Values estimated by a neural network for known or invented materials (not calculations).

Pd4SnGe3 in Pm by ML-r2SCAN meta-GGA => Im ε_inter at ħω = 5 eV 8.7
PdCu2Be2Zn2 in C2/m by ML-r2SCAN meta-GGA => Im ε_inter at ħω = 5 eV 6.83
MgIr5Zn6 in Immm by ML-r2SCAN meta-GGA => Im ε_inter at ħω = 5 eV 6.91
SrCa2Ir2 in C2/c by ML-r2SCAN meta-GGA => Im ε_inter at ħω = 5 eV 5.35
Ca3ZnCrAu4 in R3m by ML-r2SCAN meta-GGA => Im ε_inter at ħω = 5 eV 4.92
MnOsWN in P2/m by ML-r2SCAN meta-GGA => Im ε_inter at ħω = 5 eV 12.7
HfIrPdGa in F-43m by ML-r2SCAN meta-GGA => Im ε_inter at ħω = 5 eV 13.7
La2CoP in C222 by ML-r2SCAN meta-GGA => Im ε_inter at ħω = 5 eV 7.82
Ag2Au3Ga in C2/c by ML-r2SCAN meta-GGA => Im ε_inter at ħω = 5 eV 4.47
Sc2ZnGa3 in P3m1 by ML-r2SCAN meta-GGA => Im ε_inter at ħω = 5 eV 10.7
Pd8Te2S in C2/m by ML-r2SCAN meta-GGA => Im ε_inter at ħω = 5 eV 6.15
Ca2NiVO6 in P2_1/m by ML-r2SCAN+U => Im ε_inter at ħω = 5 eV 2.17
Ba2Pd6GaAs in C2/m by ML-r2SCAN meta-GGA => Im ε_inter at ħω = 5 eV 4.44
Sc4SiAsTe2 in P2/m by ML-r2SCAN meta-GGA => Im ε_inter at ħω = 5 eV 8.9
GaGe16Pd7 in I4/mmm by ML-r2SCAN meta-GGA => Im ε_inter at ħω = 5 eV 6.94
Mg4Bi2N in I4/mmm by ML-r2SCAN meta-GGA => Im ε_inter at ħω = 5 eV 10.5
Rh3IrAu4 in I4/mmm by ML-r2SCAN meta-GGA => Im ε_inter at ħω = 5 eV 5.04
Y2RhPt3Al4 in P-4m2 by ML-r2SCAN meta-GGA => Im ε_inter at ħω = 5 eV 6.92
AgZn6In in R-3 by ML-r2SCAN meta-GGA => Im ε_inter at ħω = 5 eV 1.86
SrLa4Al3Ni8Pd in C2/m by ML-r2SCAN meta-GGA => Im ε_inter at ħω = 5 eV 5.66
Y2Ni2GeSi in P-6m2 by ML-r2SCAN meta-GGA => Im ε_inter at ħω = 5 eV 8.08
Ba6AsO2 in C2/m by ML-r2SCAN+rVV10 => Im ε_inter at ħω = 5 eV 2.97
CaScNi4Si4 in P4/mmm by ML-r2SCAN meta-GGA => Im ε_inter at ħω = 5 eV 7.52
SrBiCu2 in P-31m by ML-r2SCAN meta-GGA => Im ε_inter at ħω = 5 eV 6.33
Sc3RhIn3Ge2 in P-62m by ML-r2SCAN meta-GGA => Im ε_inter at ħω = 5 eV 9.0
Y4ZnGa16Rh3 in P6_3/mcm by ML-r2SCAN meta-GGA => Im ε_inter at ħω = 5 eV 9.0
Pd6AuGe in P4/mmm by ML-r2SCAN meta-GGA => Im ε_inter at ħω = 5 eV 5.69
SrZnIrCu in R3m by ML-r2SCAN meta-GGA => Im ε_inter at ħω = 5 eV 3.55
CrCo3Ni12 in P4/mmm by ML-r2SCAN meta-GGA => Im ε_inter at ħω = 5 eV 4.99
BaCaTi2Zn2 in Pmm2 by ML-r2SCAN meta-GGA => Im ε_inter at ħω = 5 eV 4.12
Ir12FeAl3 in Pmmm by ML-r2SCAN meta-GGA => Im ε_inter at ħω = 5 eV 7.85
Zr15Se19 in R-3c by ML-r2SCAN meta-GGA => Im ε_inter at ħω = 5 eV 8.33